A fitted model's guesses for materials that may not exist:

[ML-HSE] Hf14 Mo9 Ni9 S40 (Pca2_1): estimated E_gap = 0.7 eV
[ML-HSE] Al1 Ca1 Rh1 Zn2 (P2_1): estimated E_gap = 0.0 eV
[ML-HSE] Cu2 S2 Sn1 Th1 (P-4): estimated E_gap = 0.4 eV
[ML-DD-RSH-CAM with spin-orbit coupling] Nd3NiGaS7 (P63) (remark: 4f levels left out): estimated E_gap = 3.1 eV
[ML-HSE] Ca3Tl2N4 (C2/c): estimated E_gap = 1.1 eV
[ML-HSE] Co4 In1 Li1 Se8 (F-43m): estimated E_gap = 1.3 eV
[ML-HSE] P8H18ClLiN2O4 (Fdd2): estimated E_gap = 5.6 eV
[ML-HSE] Pb4 Pd1 S3 Te3 Yb2 (R-3m): estimated E_gap = 0.3 eV
[ML-HSE] Al3 Ca2 La1 O12 Sn2 (I4_1/acd): estimated E_gap = 5.3 eV
[ML-HSE] HfCl2 (hafnium dichloride) (R3m): estimated E_gap = 1.4 eV
[ML-HSE] Tl2ScF5 (C2/c): estimated E_gap = 5.0 eV
[ML-HSE] Sr3SnSe4 (I-43m): estimated E_gap = 2.4 eV
[ML-HSE] SrV(MnO4)2 (P-1): estimated E_gap = 2.3 eV
[ML-HSE] Ba3 Cd1 O12 Zr4 (Im-3m): estimated E_gap = 4.8 eV
[ML-evGW0] wakefieldite (yttrium orthovanadate): estimated E_gap = 5.5 eV
[ML-HSE] Ba3 Se8 V2 (R-3m): estimated E_gap = 1.5 eV
[ML-HSE] S9 Th1 Zn1 Zr3 (C2/m): estimated E_gap = 2.0 eV
[ML-evGW0] O5 Ta1 V1 (Cmcm): estimated E_gap = 4.3 eV
[ML-GW (G0W0@r2SCAN)] Ag1 Al3 As2 Se2 (P-4m2): estimated E_gap = 2.4 eV
[ML-HSE] Ir2 Sr1 (P6_3/mmc): estimated E_gap = 0.0 eV
[ML-HSE] B2 O6 Sn1 Sr1 (R-3): estimated E_gap = 5.8 eV
[ML-HSE] Ge1 Mn3 Sc2 (Ama2): estimated E_gap = 0.0 eV
[ML-HSE] Fe4Pt2C (Cmmm): estimated E_gap = 0.0 eV
[ML-HSE] As1 C1 Ga6 N11 Ra4 (P1): estimated E_gap = 2.5 eV